Estimated by a model fitted to DFT

zinc-blende ZnTe, Mg interstitial migration, 2+ charge state | surrogate DFT (r2SCAN) | migration barrier 0.65 eV
molybdenite (MoS2) (P63/mmc), Br–In defect pair (BrS–InMo) | estimated hybrid DFT (HSE06) (remark: shallow levels aren't counted) | trap level E_t − E_v (0/-1) 0.06 eV
zinc-blende GaP (F-43m), Cl–K defect pair (ClP–KGa) | ML-predicted hybrid DFT (HSE06) (remark: shallow levels aren't counted) | trap level E_t − E_v (0/-1) 2.1 eV
zinc-blende GaAs (F-43m), Al–Cu defect pair (AlGa–CuGa) | ML-predicted hybrid DFT (HSE06) | binding energy E_b (> 0 is attractive) for Al_Ga^0 + Cu_Ga^-1 -> (Al_Ga-Cu_Ga)^-1 0.02 eV
monoclinic HfO2, W interstitial migration, 4+ charge state | estimated DFT (r2SCAN) | migration barrier 2.68 eV
zinc-blende GaSb, vacancy-assisted diffusion of substitutional Sc on Ga sites, 3- charge state | estimated DFT (r2SCAN) | migration barrier 1.93 eV
zinc-blende InP, Mo interstitial migration, neutral charge state | estimated DFT (r2SCAN) | migration barrier 1.13 eV
Si-I, Sn–Fe defect pair (Sn_Si–Fe_i) | ML-hybrid DFT (HSE06) | binding energy E_b (> 0 is attractive) for Sn_Si^0 + Fe_i^+1 -> (Sn_Si-Fe_i)^+1 0.04 eV
quartz (SiO2) (P3221), Lu–K defect pair (Lu_Si–K_i) | ML-hybrid DFT (HSE06) | binding energy E_b (> 0 is attractive) for neutral pair from neutral constituents 7.01 eV
β-Ga2O3, Pd interstitial migration, 3+ charge state | ML-DFT (r2SCAN) | migration barrier 0.92 eV
β-Si3N4 (P63/m), Ge on Si's site next to S on N's site | ML-predicted hybrid DFT (HSE06) | binding energy E_b (> 0 is attractive) for Fermi level at the conduction band minimum -0.02 eV
MgO (Fm-3m), Be on Mg's site next to interstitial Fe | surrogate hybrid DFT (HSE06) | binding energy E_b (> 0 is attractive) for Be_Mg^0 + Fe_i^+2 -> (Be_Mg-Fe_i)^+2 1.15 eV
monoclinic ZrO2 (P21/c), Sb incorporated on the Zr sublattice paired with a vanadium interstitial | estimated hybrid DFT (HSE06) (remark: shallow levels aren't counted) | trap level E_t − E_v (+1/0) 3.34 eV
AlN (P63mc), Ta migration by the interstitial mechanism, wurtzite, charge +5 | ML-predicted DFT (r2SCAN) | migration barrier 2.29 eV
HfZrO4 (Pc), P on Zr's site next to W on Hf's site, an ordered alloy | estimated hybrid DFT (HSE06) | binding energy E_b (> 0 is attractive) for P_Zr^+1 + W_Hf^+1 -> (P_Zr-W_Hf)^+2 0.4 eV
3C-SiC (F-43m), Cl on C's site next to S on C's site | estimated hybrid DFT (HSE06) | binding energy E_b (> 0 is attractive) for neutral pair from neutral constituents 0 eV
C (Fd-3m), N on C's site next to interstitial Cr | ML-predicted hybrid DFT (HSE06) | binding energy E_b (> 0 is attractive) for N_C^0 + Cr_i^+1 -> (N_C-Cr_i)^+1 3.08 eV
2H-WS2 (P63/mmc), Ga on W's site next to Mg on W's site | estimated hybrid DFT (HSE06) | binding energy E_b (> 0 is attractive) for Ga_W^-1 + Mg_W^-2 -> (Ga_W-Mg_W)^-3 -0.3 eV
tetragonal SrTiO3 (I4/mcm), Mg on Ti's site next to Zn on Sr's site | surrogate hybrid DFT (HSE06) | binding energy E_b (> 0 is attractive) for Fermi level at the host's own trapped hole's level 0.51 eV
c-In2O3, Si–Y defect pair (SiO–YIn) | ML-predicted hybrid DFT (HSE06) (remark: shallow levels aren't counted) | trap level E_t − E_v (+2/0) 2.29 eV
rhombohedral LiTaO3, Co interstitial migration, neutral charge state | ML-predicted DFT (r2SCAN) | migration barrier 0.75 eV
Cu2O (Pn-3m), Cl on O's site next to P on O's site | surrogate hybrid DFT (HSE06) | binding energy E_b (> 0 is attractive) for Cl_O^-1 + P_O^-1 -> (Cl_O-P_O)^-2 -0.29 eV
zinc-blende ZnS, Na–Na defect pair (NaZn–NaZn) | ML-predicted hybrid DFT (HSE06) | binding energy E_b (> 0 is attractive) for Na_Zn^-1 + Na_Zn^-1 -> (Na_Zn-Na_Zn)^-2 -0.48 eV
2H-WSe2 (P63/mmc), Sr–N defect pair (Sr_W–N_i) | ML-hybrid DFT (HSE06) | binding energy E_b (> 0 is attractive) for neutral pair from neutral constituents 1.88 eV